# Learned estimates of DFT results for known or invented materials

ML-r2SCAN+D4 gives IrCTe4 in C2/m a shear modulus of 19 GPa.
ML-r²SCAN predicts that Mn5WOsB6 in C2/m has a shear modulus of 161 GPa.
ML-r²SCAN gives Ni3SnS4 in I-42m a shear modulus of 28 GPa.
ML-GGA-PBEsol gives KNa2O2Mg in P-3m1 a shear modulus of 11 GPa.